A fitted model's guesses for possibly hypothetical materials

| formula | theory | remark | result |
|---|---|---|---|
| NaTaO3/LaAlO3 on SrTiO3(001) | an ML model of a dielectric-dependent hybrid with spin–orbit coupling | this method failed a lab check | E_v(NaTaO₃) - E_v(LaAlO₃) -0.31 eV |
| β-AlIn0.25Ga0.75O3/β-Al0.25In0.25Ga1.5O3 on β-Al0.75Ga1.25O3(−201) | an ML model of a dielectric-dependent hybrid with spin–orbit coupling | this method failed a lab check | E_v(β-AlIn₀.₂₅Ga₀.₇₅O₃) - E_v(β-Al₀.₂₅In₀.₂₅Ga₁.₅O₃) -0.18 eV |
| Ca₀.₅Sr₀.₅SnO₃/BiAlO₃ heterojunction on a (001) BiAl₀.₇₅Sc₀.₂₅O₃ substrate | an ML model of a dielectric-dependent hybrid with spin–orbit coupling | this method failed a lab check | E_v(Sr₀.₅Ca₀.₅SnO₃) - E_v(BiAlO₃) -1.49 eV |
| LaAlO₃/BiSc₀.₂₅Al₀.₇₅O₃ heterojunction on a (001) LaAl₀.₅Ga₀.₅O₃ substrate | an ML model of a dielectric-dependent hybrid with spin–orbit coupling | this method failed a lab check | E_v(LaAlO₃) - E_v(BiAl₀.₇₅Sc₀.₂₅O₃) -0.96 eV |